Estimates, from a fitted model

Columns: ML-estimated hardness [GPa]; ML-estimated enthalpy of formation from the elements [eV/atom]; ML-estimated T_m [kelvins]; ML-estimated atomic volume [Å³]
AsHo₂LaO₇ [Cmcm, no. 63] | 8.1 -3.29 2020 13.53
Hf₀.₇Ti₀.₃C | 28.0 -1.04 3714 12.10
Ti₀.₆₅W₀.₃₅C | 33.8 -0.74 3116 10.26
Sr₂NdNbO₆ | 6.7 -3.34 2518 14.60
Be₃Cu₀.₉₅Ni₀.₀₅ | 10.6 -0.12 1491 8.95
ZnHfO3 | 9.7 -3.00 2043 11.45
CaMg2Si2 | 4.70 -0.37 1400 21.3
Mn₂.₄Nb₀.₆ | 7.8 -0.11 1652 13.39